ML-r²SCAN predicts that cubic W6AlSi [Pm-3] has a plasma frequency of 5.23 eV.